ML estimates for real and hypothetical materials

Calculations on Cu3Au(111) on Ti-ended Ti2AlN(0001) (211 MAX structure) with ML-r2SCAN+rVV10 (remark: this method failed a lab check) yield a work of separation of 4.26 J/m².

Calculations on BaKCrSe3 (space group P21/m, monoclinic) with ML-r2SCAN meta-GGA yield a hole mass of 1.49 m_e.

Calculations on Ag2MnSnTe4 (space group I-42m, tetragonal) (at 300 K) with ML-r2SCAN+rVV10 yield an isotopically pure lattice thermal conductivity of 1.05 W/(m K).

With ML-r2SCAN+rVV10, we obtain for TaNbTeSBr2F2 (space group P2221, orthorhombic) a mean lattice thermal conductivity with one isotope of each element at 300 K by the Boltzmann equation in r2SCAN of 4.3 W/(m K).

Calculations on HfNi2Si2 deposited on GaP(110) with ML-r2SCAN with HSE06 band edges (remark: this method failed a lab check) yield an electron barrier of 1.19 eV.

With ML-r2SCAN+rVV10 with HSE06 band edges, we obtain for Al vacancy in Ag2InAlTe4 (space group I-4) (remark: further charges may be stable) a transition level above valence band (0/-1) of 0.34 eV.

With ML-r2SCAN+rVV10, we obtain for amorphous 53Y2O3·47Lu2O3 (remark: a learned potential made the glass) a density of 7.04 g/cm³.

With ML-r2SCAN meta-GGA, we obtain for amorphous 70.1SiO2·22.1Sc2O3·7.8Ta2O5 (remark: a learned potential made the glass) a formation energy of -3.14 eV/atom.